Compound; Space group; Theory; Remark; Result
BiSnF5; C2/m, no. 12; ML-GW (G0W0 from r2SCAN); -; predicted energy band gap 5.6 eV
NaTaO3–KTaO3 heterointerface, pseudomorphic on AgTaO3(001); -; an ML model of a dielectric-dependent hybrid + spin-orbit coupling; this method failed a lab check; valence band offset Ev(first layer) − Ev(second layer) -0.1 eV